Learned estimates of DFT results for real and hypothetical materials.

When Y₂O₃-TiO₂ glass (molar ratio 85.2:14.8) is calculated with ML-r²SCAN+rVV10 (remark: a learned potential made the glass), the density is 5.03 g/cc. When Cu₂PdO₂ (space group C2/c, monoclinic) is calculated with ML-r²SCAN+U, the bulk elastic modulus is 118 GPa. We ran ML-r²SCAN on Te₇₁Ga₁₇In₁₂ glass (remark: a learned potential made the glass) and found that its εs is 24.1. We ran ML-GGA-PBEsol on a La₁₂Al₄Cr₆Ir₆C₅(101̄0) slab (space group P3, trigonal) and found that its surface energy is 1.25 J/m². When a film of HfN(100) on GaP(110) is calculated with ML-r²SCAN+rVV10 with HSE06 band edges (remark: this method failed a lab check), the ΦBn is 1.48 eV. We ran ML-r²SCAN on SmCr₂Ge₂ (space group I4/mmm, tetragonal) and found that its E_f is -0.52 eV/atom. When Ta₂O₅–TiO₂–HfO₂ glass (47.1 mol% Ta₂O₅, 26.5 mol% TiO₂, 26.5 mol% HfO₂) is calculated with ML-r²SCAN+rVV10 (remark: a learned potential made the glass), the modulus of elasticity in tension is 103 GPa. When a Fe₅Pt(111) slab (space group Cmmm, orthorhombic) is calculated with ML-r²SCAN, the work function φ is 4.15 eV. When a MgMnCo₃Ge(101̄3) slab (space group P6₃mc, hexagonal) is calculated with ML-r²SCAN+rVV10, the work function φ is 4.10 eV. When La₀.₅₃Si₀.₂₆Sc₀.₂₁O₀.₆₅N₀.₆₅ glass is calculated with ML-r²SCAN+rVV10 (remark: a learned potential made the glass), the modulus of elasticity in tension is 96 GPa. We ran ML-r²SCAN on amorphous Si52Ag48 (remark: a learned potential made the glass) and found that its εs is 18.5. When CaZnO2 (space group R-3m) is calculated with ML-r²SCAN, the E_f is -2.29 eV/atom. When Hf₄AlBi₂N₂ (space group P6₃/mmc, hexagonal) is calculated with ML-r²SCAN+rVV10, the E_f is -0.95 eV/atom. When the (001) surface of Lu(TeO3)F (space group P21/m) (from the bulk band edges) is calculated with ML-r²SCAN, the E_vac − E_VBM is 6.24 eV. We ran ML-HSE06+SOC on the junction between Hg₀.₀₆₂₅Zn₀.₆₈₇₅Cd₀.₂₅Se and Si₁₋ₓGeₓ (x = 0.46875) on a (001) GaAs substrate (remark: this method failed a lab check) and found that its CBO (Si₀.₅₃₁₂₅Ge₀.₄₆₈₇₅ relative to Hg₀.₀₆₂₅Zn₀.₆₈₇₅Cd₀.₂₅Se) is 0.06 eV. When As₃₈Se₃₇Si₁₅Te₁₀ glass is calculated with an ML model of a learned potential, the density is 3.95 g/cc. We ran ML-r²SCAN on Ca₄Sc₃₂As₁₆Se₂₁O₃ (space group I4mm, tetragonal) and found that its bulk elastic modulus is 80 GPa. We ran ML-r²SCAN on Ba₃ZrO₅ (space group P2₁, monoclinic) and found that its E_f is -3.19 eV/atom. When YGa₆/6H-SiC(0001̄) is calculated with ML-r²SCAN, the specific interface energy γi is 1.42 J/m². We ran ML-r²SCAN on Cr3P4N2 (space group P-31m) and found that its bulk elastic modulus is 162 GPa. When the Os(0001)/Mg-terminated KMgF₃(001) interface is calculated with ML-r²SCAN+rVV10 (remark: this method failed a lab check), the ideal work of separation is 0.56 J/m². When Sc₄In₂N (space group Cmmm, orthorhombic) is calculated with ML-PBEsol+SOC, the ρ(300 K) is 47 uOhm cm. When a film of Ti₃SiC₂(101̄2) on SrHBr(001) is calculated with ML-r²SCAN+rVV10 with HSE06 band edges (remark: this method failed a lab check), the ΦBn is 1.16 eV. When Ru4GeSi3 (space group Im-3m) is calculated with ML-r²SCAN, the bulk elastic modulus is 273 GPa.